HWAu12Cl2 [#123] was studied in ML-DFT (r2SCAN), where its formation enthalpy equals 0.0 eV atom⁻¹.
KGaGe [#129] was studied in ML-r2SCAN+rVV10, where its formation enthalpy equals -0.2 eV atom⁻¹.